# Approximate values from a learned model for possibly hypothetical materials (not calculations)

Within an ML model of a learned potential, glassy Si28.9Y6.3Al1.9O48.4N14.5 is found to have a density of 2.99 g/cm³.
Within ML-DFT-r2SCAN, glassy Si13.3Zr12.6Ba11.1O63 (remark: a learned potential made the glass) is found to have a static dielectric constant of 12.6.
Mg7ScBe4Ir8 [#15] was studied in ML-DFT-r2SCAN, where its resistivity at 300 K equals 20.5 μΩ cm.
Within ML-DFT-HSE06, Nd6WO12 [#148] (remark: 4f levels left out) is found to have a predicted band gap of 4.54 eV.
MnNi4Al [#12] was studied in ML-DFT-PBEsol, where its resistivity at 300 K equals 14.1 μΩ cm.
Within ML-DFT-r2SCAN, (Ba,In)Ox-inserted amorphous SiO2/HfO2 (inserted cations: 75% Ba, 25% In) (remark: a learned potential made the glass; this method failed a lab check; the HfO2 is largely crystalline) is found to have a threshold shift of -1.149 V.
Within ML-DFT-r2SCAN, Na2Sc21Sb7S2I42 [#38] (remark: without LO-TO splitting) is found to have a highest zone-center phonon of 333 cm-1.
Within ML-DFT-r2SCAN, a neutral silicon vacancy in BaMg4Si2 [#191] (Si-rich) is found to have a formation energy of 1.55 eV.
the Mg5Sn3P6Se2(100) surface [#217] was studied in ML-r2SCAN+rVV10, where its ionization potential equals 5.27 eV.
Na5WSbSe8 [#11] was studied in ML-DFT-HSE06, where its predicted band gap equals 1.62 eV.
Pt3Sc on amorphous ZrO2 was studied in ML-DFT-r2SCAN (remark: a learned potential made the glass; this method failed a lab check), where its effective work function equals 4.48 eV.
Within ML-DFT-r2SCAN, KC9 [#189] is found to have a plasma frequency of 4.14 eV.
the Ba3Y2B4Te12(110) surface [#6] was studied in ML-r2SCAN+rVV10, where its ionization potential equals 4.93 eV.
glassy Zr14.9La8.9Si7.1Y4.6O64.4 was studied in ML-r2SCAN+rVV10 (remark: a learned potential made the glass), where its density equals 5.14 g/cm³.
Within ML-DFT-HSE06, glassy Al13.5Ti12.1Ta5.5Si3.5O65.3 (remark: a learned potential made the glass) is found to have a predicted gap with tail states of 4.32 eV.
LiVMo2O8 [#164] was studied in ML-DFT-HSE06, where its electronic permittivity equals 3.52.
LaEr3S6 [#11] was studied in ML-DFT-r2SCAN (remark: without LO-TO splitting), where its highest zone-center phonon equals 340 cm-1.
Within ML-r2SCAN+rVV10, La4NiSb5 [P-1] is found to have a formation energy of -1.16 eV/atom.
Within ML-r2SCAN with hybrid band edges, the amorphous Y0.7P0.3O1.8–Ge interface (remark: a learned potential made the glass; this method failed a lab check) is found to have an electron barrier of 3.40 eV.
Within ML-DFT-r2SCAN, TaRh [#51] is found to have a formation energy of -0.48 eV/atom.
Within ML-r2SCAN+rVV10, quasi-harmonic to first order, Cs3VS4 [#62] is found to have a mean linear thermal expansion at 300 K by r2SCAN of 27.7 10⁻⁶/K.
Within ML-DFT-r2SCAN, KRa3SbO6 [#15] is found to have a bulk modulus of 73 GPa.
Within ML-r2SCAN+rVV10, the Ag2MgSiTe2Se2(30-2) surface [#5] is found to have an ionization potential of 5.49 eV.
Within an ML model of a dielectric-dependent hybrid with spin–orbit coupling, β-Al0.5In0.5GaO3/β-Al0.25In0.25Ga1.5O3 on β-Al0.75In0.5Ga0.75O3(−201) (remark: this method failed a lab check) is found to have an electron barrier from the first layer into the second of -0.09 eV.